Q: What does ML-r2SCAN+rVV10 with HSE06 band edges give for a rhombohedral MoS2(0001)/monoclinic ScNbO4(010) junction?
A: The valence offset (film less substrate) is 2.29 eV.

Q: What does ML-r²SCAN give for MnGa2GeN4 (I-42m)?
A: The static permittivity is 10.3.

Q: What does ML-GGA-PBEsol give for Ga8Si7Ir8S (P213)?
A: The energy of formation is -0.56 eV/atom.

Task: estimate the ML-r²SCAN result for Cu2Cr3TiS8 (R-3m, No. 166) (remark: without LO-TO splitting).
Answer: top optical phonon 391 cm-1

Task: estimate the ML-r2SCAN+rVV10 result for La2MgHfTe6 (P2_1/c, No. 14).
Answer: energy of formation -1.42 eV/atom

Task: estimate the ML-r2SCAN with hybrid band edges result for amorphous Al0.8Hf0.2O0.97N0.42 on monolayer WSe2 (remark: a learned potential made the glass; this method failed a lab check).
Answer: electron barrier 1.29 eV

Q: What does ML-r2SCAN+rVV10 give for a neutral H vacancy in C2H6SrN8O4 (C2/m) (H-rich)?
A: The defect formation energy is 2.34 eV.

Q: What does ML-r2SCAN with HSE06 band edges give for In incorporated on the Cd sublattice (In_Cd) in Mg3CdS4 (P-43m, No. 215) (Δμ at the growth limit of lowest defect ΔHf) (remark: further charges may be stable)?
A: The formation energy with Fermi level in mid gap is -0.38 eV.

Task: estimate the ML-HSE06 + SOC result for the AlSb/Ge interface, pseudomorphic on Ge(110) (remark: this method failed a lab check).
Answer: electron barrier from the first layer into the second 0.32 eV

Q: What does ML-r2SCAN+rVV10 give for a Pd3AlGa(010) slab (P2_1/m, No. 11)?
A: The surface energy is 1.65 J/m2.

Task: estimate the ML-r²SCAN result for a neutral vacant Hf site (Vac_Hf) in HfPtPd (F-43m, No. 216) (Hf-rich regime).
Answer: defect formation energy 3.76 eV

Q: What does ML-r2SCAN with hybrid band edges give for the a-Zr0.8Sr0.2O1.8–ML WSe2 interface (remark: a learned potential made the glass; this method failed a lab check)?
A: The electron barrier is 1.96 eV.

Task: estimate the ML-GGA-PBEsol result for LaFeAl4N6 (R3m, No. 160).
Answer: energy of formation -1.10 eV/atom

Task: estimate the ML-r²SCAN result for Cs2GeF6 (Fm-3m, No. 225).
Answer: static permittivity 4.95

Q: What does ML-r²SCAN give for amorphous Al38Si35Cu27 oxide (remark: a learned potential made the glass)?
A: The formation energy is -2.72 eV/atom.

Task: estimate the ML-r2SCAN+rVV10 result for amorphous Sn0.2As0.57Sb0.23 (remark: a learned potential made the glass).
Answer: density 5.78 g/cm³

Q: What does an ML model of the study of adsorption in HSE06 (starting from r2SCAN's structures) give for a SiTe6MoPd2Au3(-111) slab (P-1, No. 2)?
A: The adsorption energy of O by HSE06 is 0.50 eV.

Q: What does ML-r²SCAN give for the a-HfO2–W3V interface (remark: a learned potential made the glass)?
A: The unrelaxed work of separation is 3.11 J/m².

Task: estimate the ML-r²SCAN result for KOH (Cmc2_1, No. 36).
Answer: electronic permittivity 2.35

Q: What does ML-r²SCAN give for a ZnMoSi4(012) slab (Pmmn, No. 59)?
A: The work function is 4.64 eV.

Q: What does ML-r²SCAN give for a neutral vacant Ca site (Vac_Ca) in Ca2ZrTiSi2O10 (P-1, No. 2) (Ca-rich regime)?
A: The defect formation energy is 10.44 eV.

Task: estimate the ML-r²SCAN result for a neutral In vacancy in SrInSi4N7 (P63mc) (In-rich).
Answer: defect formation energy 6.75 eV

Q: What does ML-r²SCAN give for the (201) surface of La2Rh2In (P4/mbm)?
A: The work function is 3.11 eV.

Task: estimate the ML-r²SCAN result for BaAl2ZrO6 (I4/mmm, No. 139).
Answer: hole mass 1.67 m_e

Q: What does ML-GGA-PBEsol give for Sr3Ru2O7 (I4/mmm, No. 139)?
A: The bulk modulus is 166 GPa.

Q: What does ML-r²SCAN give for LiZr2Sn (Fm-3m, No. 225)?
A: The phonon-limited resistivity at 300 K is 52 μΩ cm.

Q: What does ML-r2SCAN+rVV10 with HSE06 band edges give for a native S interstitial (S_i) in BiYS3 (P2_1/m, No. 11) (Δμ at the growth limit of lowest defect ΔHf) (remark: further charges may be stable)?
A: The formation energy with Fermi level in mid gap is 0.95 eV.

Task: estimate the ML-r2SCAN+rVV10 with HSE06 band edges result for O incorporated on the As sublattice (O_As) in Cd2GeSiAs4 (I-4, No. 82) (remark: further charges may be stable).
Answer: transition level above valence band (0/-1) 0.45 eV

Q: What does ML-r²SCAN give for Zr3O3N2 (P1)?
A: The electronic permittivity is 5.71.

Q: What does ML-r2SCAN+U give for AgZnAlF6 (P-31c, No. 163) (evaluated at temperature T = 300 K)?
A: The isotopically pure lattice thermal conductivity is 1.78 W/(m K).

Q: What does ML-r2SCAN+U give for BaCa2As2O8 (I4_1/acd, No. 142)?
A: The mean electron mass is 0.47 m_e.

Q: What does ML-r²SCAN give for La3CO2 (Immm, No. 71)?
A: The plasma frequency is 4.21 eV.